Estimates for ideal, clean interfaces

Within surrogate r2SCAN+rVV10, silicon carbide (100) (F-43m) covered by cubic yttrium monoselenide (100) (remark: this method failed a lab check: work of separation) is found to have a work of separation of 3.4 J/m².

silver(111)/calcium oxide (001) was studied in surrogate r2SCAN+rVV10 (remark: this method failed a lab check: a work of adhesion's change between two substrates), where its work of separation equals 0.7 J/m².

Within surrogate r2SCAN+rVV10, monoclinic Sr<sub>2</sub>Ru<sub>3</sub>O<sub>10</sub>(10-1) covered by cubic SrPd<sub>2</sub>(110) is found to have a work of separation of 2.8 J/m².

hexagonal rhenium(10-10) covered by cementite-type Cr<sub>3</sub>C(011) was studied in surrogate r2SCAN+rVV10, where its work of separation equals 6.1 J/m².

rhombohedral calcium carbonate (10-11) covered by trigonal dititanium oxide (0001) was studied in surrogate r2SCAN+rVV10 (remark: this method failed a lab check: work of separation), where its work of separation equals 1.1 J/m².

Within surrogate r2SCAN+rVV10, cubic zirconia(111) covered by cubic lanthanum(111) (remark: this method failed a lab check: work of separation) is found to have a work of separation of 1.7 J/m².

Within surrogate r2SCAN+rVV10, cubic magnesium sulfide (100) covered by hexagonal Ta<sub>3</sub>AlC<sub>2</sub>(0001) (remark: this method failed a lab check: work of separation) is found to have a work of separation of 1.6 J/m².

Within surrogate r2SCAN+rVV10, P63/mmc Os(0001) on Fm-3m K2SnCl6(110) (remark: this method failed a lab check: work of separation) is found to have a work of separation of 0.5 J/m².